Approximate values from a learned model for real and hypothetical materials (not calculations)

When the junction between In0.625Al0.375As0.75P0.25 and InGaAs (In fraction 0.3125), strained to GaAs (001) is calculated with ML-HSE06+SOC, the predicted Eg(second layer) is 0.87 eV.
When TaLiTe3Se (Cm, monoclinic) is calculated with ML-DFT (r2SCAN), the cohesive energy (E_coh) is 3.78 eV atom⁻¹.